Rough figures, taken from calculations and perturbed at random

- polar orthorhombic HfO2, nearest-neighbor pair of Ta in place of one Hf atom and a La_Hf substitution: approximate HSE06 (remark: some electrons of La_Hf–Ta_Hf(-5) may be the host's own; La_Hf–Ta_Hf(-5) may not be converged; some electrons of La_Hf–Ta_Hf(-6) may be the host's own; La_Hf–Ta_Hf(-6) may not be converged) transition level below conduction band (-5/-6) 0.41 eV
- crystalline InGaZnO4, with Ga and Zn ordered in rows, N substituting for O and a vacant Ga site on neighbouring sites: approximate HSE06 (remark: the host may rearrange around N_O–v_Ga(+1); the host may rearrange around N_O–v_Ga(0)) +1/0 ionization level above the VBM 2.68 eV
- wurtzite GaN (P63mc), Ca on the Ga sublattice and a single N vacancy on neighbouring sites: approximate HSE06 neutral-state association energy 3.86 eV
- wurtzite AlN (P63mc), complex of Be replacing an Al atom and Ca replacing an Al atom: approximate HSE06 (remark: the host may rearrange around Be_Al–Ca_Al(+1)) +1/0 level relative to the VBM 1.01 eV
- hexagonal La2O3, complex of N in place of one O atom and an Y atom occupying a La site: approximate HSE06 (remark: the host may rearrange around N_O–Y_La(+4); the host may rearrange around N_O–Y_La(+3)) transition level above valence band (+4/+3) 1.9 eV
- 4H-SiC (P63mc), Al at a Si site paired with Si substituting for C: approximate HSE06 (remark: Al_Si–Si_C(+5) may not be converged) binding energy (positive if they attract) (Fermi level at the valence band's top) 1.42 eV
- bixbyite In2O3, extra H atom between lattice sites with the C-on-O substitution as its nearest neighbour: approximate HSE06 (remark: C_O–H_i(+7) may not be converged; C_O(+6) may not be converged) binding energy (Fermi level at the host's own trapped hole's level) -1.4 eV
- α-quartz SiO2, Mg_Si-Li_i pair: approximate HSE06 (remark: the host may rearrange around Li_i(-1)) equilibrium binding energy at the conduction band's bottom 0.76 eV